Learned estimates of DFT results for known or invented materials (not simulated directly).

interface of SrHfO3 with AgNbO3 on a (001) Ca0.5Pb0.5HfO3 substrate
functional: an ML model of a dielectric-dependent hybrid + spin-orbit coupling
remark: this method failed a lab check
hole barrier from the first layer into the second: -1.28 eV

orthorhombic Sr2ZnZrS5 (strontium zinc zirconium sulfide) [#36], evaluated at temperature T = 300 K
functional: ML-r2SCAN
isotopically pure lattice thermal conductivity: 1.70 W/(m K)